Learned estimates of DFT results for possibly hypothetical materials.

With ML-HSE06, we obtain for the Se_Zn defect in ordered Mg0.5Zn0.5Se in Cm (remark: further charges may be stable) a transition level ε(+/0) measured from the VBM of 0.75 eV. Calculations on the (001) surface of Ca4(CN2)N2 in Pnma (from the bulk band edges) with ML-r2SCAN yield a valence band maximum below the vacuum level of 1.99 eV. With ML-HSE06, we obtain for SrTiOF4 in Pbcm a static ε_r of 14.9. With ML-r2SCAN, we obtain for NaAsSe2 in Pc (at 300 K) an isotopically pure lattice thermal conductivity of 0.79 W/(m·K). Calculations on Y7InN7 in I4/mmm with ML-PBEsol yield an intrinsic resistivity at 300 K of 34.8 μΩ-cm. With ML-r2SCAN+rVV10 with HSE06 band edges, we obtain for rhombohedral Bi2Se3(0001) with a tetragonal Nb5Se4(100) overlayer (remark: this method failed a lab check) an electron barrier height of -0.93 eV. Calculations on Y2PdAg in P63/mmc with ML-r2SCAN yield a predicted band gap of 0.00 eV. Calculations on Nb2C(0001) with a Pt3Sn(111) overlayer with ML-r2SCAN+rVV10 (remark: this method failed a lab check) yield an interfacial cleavage energy of 4.87 J/m2. Calculations on ZrIr3 on Cd2SeTe(110) with ML-r2SCAN yield a specific interfacial energy of 0.95 J/m2. Calculations on Ga12Cu2H12N7O in Fdd2 with ML-r2SCAN+rVV10 yield a predicted band gap of 0.00 eV. Calculations on Si4H4AgF4N2TaO in Cmce with ML-r2SCAN and r2SCAN+rVV10 yield a static ε_r of 5.73. Calculations on CaMoO4(001) with a CuAu(101) overlayer with ML-r2SCAN+rVV10 with HSE06 band edges yield an electron barrier height of 0.79 eV. With ML-r2SCAN, we obtain for PrSBO5 in P31 an electron effective mass m* of 4.0 m₀. Calculations on Ba3LaZn20Sb4 in R-3 with ML-r2SCAN yield an ω_p of 2.96 eV. Calculations on La2RhAgZn4 in Amm2 with ML-r2SCAN yield an ω_p of 3.53 eV. Calculations on Ge0.27Si0.11Se0.62 glass with an ML model of a learned potential yield a dens. of 3.94 g/cc. Calculations on amorphous Si69B18Y13 oxide with ML-r2SCAN with HSE06's shift (remark: a learned potential made the glass; this method failed a lab check) yield a predicted Tauc gap of 6.82 eV. Calculations on Ru(0001) on ZnO(10−10) (wurtzite structure) with ML-r2SCAN+rVV10 with HSE06 band edges yield an electron barrier height of 0.25 eV. With ML-r2SCAN, we obtain for MnNi3Ga in Immm a ΔH_f of -0.27 eV atom⁻¹. Calculations on a Sn(100) contact to ML GaS with ML-r2SCAN+rVV10 yield an ideal work of separation (unrelaxed) of 0.30 J/m2. Calculations on the a-SiO2/a-HfO2 interface with P–Nd oxide interlayer (cation ratio 75:25) with ML-r2SCAN (remark: a learned potential made the glass; this method failed a lab check; the HfO2 is largely crystalline) yield a shift in threshold voltage of -0.495 V. With ML-r2SCAN, we obtain for Ca2AlSbO6 in Fm-3m an ε_inf of 3.58. With ML-r2SCAN, we obtain for TaCuSi (10-10) in P-62m an electron work function of 4.45 eV. With ML-r2SCAN+rVV10, we obtain for Y0.71Zn0.29O1.355 glass (remark: a learned potential made the glass) a Young's modulus E of 105 GPa. With ML-RPBE, we obtain for the (103) surface of Co3Pt7 in P4/mmm a S adsorption energy (RPBE) of -1.53 eV. Calculations on Te0.18Se0.82 glass with ML-r2SCAN (remark: a learned potential made the glass) yield a static relative permittivity of 13.1. Calculations on V2FeCo7Sb6 in I4/mmm with ML-PBEsol yield an intrinsic resistivity at 300 K of 60 μΩ-cm. Calculations on CsLiAlF5 in Imma with ML-r2SCAN+rVV10 (remark: without LO-TO splitting) yield an ω_max(Γ) of 695 cm-1. With ML-r2SCAN+rVV10, we obtain for Ge0.21Te0.52Se0.27 glass (remark: a learned potential made the glass) a formation energy of -0.02 eV atom⁻¹. Calculations on a SnSe(100) (Pnma)/cubic Mg3NF3(100) stack with ML-r2SCAN+rVV10 with HSE06 band edges yield a band offset VBM(SnSe) − VBM(Mg3NF3) of 2.12 eV. With ML-r2SCAN, we obtain for the neutral v_P defect in V2GaAs7P8N in P3m1 (P-rich) a formation enthalpy of 1.32 eV. Calculations on CaCo2Sn2 in I4/mmm with ML-r2SCAN yield an ω_p of 2.64 eV.